Estimates, from a fitted model

-- ML-estimated band gap of Sr$_{1.8}$La$_{0.2}$FeSbO$_6$ is 1.8 electronvolts
Datasheet — P$_2$S$_{11}$Tl$_4$
ML-estimated band gap ........ 2.45 electron-volts
// O$_8$P$_3$Rb: ML-estimated fundamental band gap is 7.59 electron volts
- Mg$_2$S$_4$Si: ML-estimated bandgap ~ 4.28 eV
Among its properties, Nd$_{10}$Se$_{14}$Te has an ML-estimated forbidden gap of 1.46 eV.
This thesis concerns Li$_2$RbSb, which has an ML-estimated band-gap energy of 1.49 eV.
fwiw the ML-estimated band-gap energy of FNRu [R$\bar{3}$m, rhombohedral] is 0.97 electron volts
Re: ML-estimated band gap of BrPS [P2$_1$/c, monoclinic]
It's 2.70 eV.